Estimates for ideal, clean interfaces

| compound | functional | remark | work of interfacial separation [J m⁻²] |
|---|---|---|---|
| Cmcm ZrGe2 (001)/Fm-3m CoSi2 (111) junction | ML-estimated r²SCAN+rVV10 | - | 2.27 |
| P-421c Pd4Se (001)/C2/m Ni3Sn4 (100) junction | ML-estimated r²SCAN+rVV10 | - | 3.62 |
| Pm-3m BaMoO3(100) on Pnma Ca2Ge(001) | ML-estimated r²SCAN+rVV10 | this method failed a lab check: work of separation | 2.01 |
| Cmcm Nb2B3 (010)/Fm-3m RbI (100) junction | ML-estimated r²SCAN+rVV10 | this method failed a lab check: work of separation | 0.54 |